crystal  functional  remark  CBO (Hg0.6875Cd0.125Mg0.1875S0.0625Te0.9375 − Zn0.125Cd0.8125Mg0.0625Te) [eV]
Zn0.125Cd0.8125Mg0.0625Te/Hg0.6875Cd0.125Mg0.1875S0.0625Te0.9375 heterojunction, pseudomorphic on CdTe(001)  ML-HSE06 + spin-orbit coupling  this method failed a lab check  -0.79